Formula; Space group; System; Method; Remark; Result
BaZnSnSe4; Fdd2; (100) surface, from the bulk band edges; ML-r2SCAN meta-GGA; -; ionization potential (IP) 5.84 eV
BP; F4̄3m; point defect Co_B; ML-r2SCAN with HSE06 band edges; further charges may be stable; (0/−) level relative to the valence band maximum 1.23 eV
Cs3GdV2O8; P-3m1; interstitial O, in the growth that favours it most; ML-r2SCAN with HSE06 band edges; further charges may be stable; defect formation enthalpy with the Fermi energy at midgap 2.00 eV
Zr₂Ni₃PtSi₄; P4̄m2; -; ML-r2SCAN meta-GGA; -; plasma energy ħω_p 3.49 eV
R-3 MgPdF6(0001) on Pnma Ca2Ge(001), fit 2; -; -; ML-r2SCAN+rVV10 with HSE06 band edges; -; valence-band edge of MgPdF₆ above that of Ca₂Ge -3.37 eV
glassy Si₀.₈₉Al₀.₁₁O₁.₈N₀.₀₉; -; -; ML-r2SCAN meta-GGA; a learned potential made the glass; zero-frequency dielectric constant 4.23
ZnInAlF₆; P312; -; ML-r2SCAN+U; -; bulk modulus 42.8 GPa
tetragonal Na₂HgO₂(110)/rhombohedral TlBiS₂(011̄2); -; -; ML-r2SCAN+rVV10; this method failed a lab check; ideal work of separation 0.51 J/m²
NaSr2IO6; P21/c; -; ML-r2SCAN meta-GGA; -; high-frequency dielectric constant 3.17
Ca4Nd2Al3Co4; C2; -; ML-r2SCAN meta-GGA; -; shear modulus G 21.9 GPa
glassy SiO₂–Ta₂O₅–P₂O₅ (67.5 mol% SiO₂, 24.5 mol% Ta₂O₅, 7.9 mol% P₂O₅); -; -; ML-r2SCAN meta-GGA; a learned potential made the glass; zero-frequency dielectric constant 7.50
HfRh₅As; P4/mmm; -; ML-r2SCAN meta-GGA; -; shear modulus G 101 GPa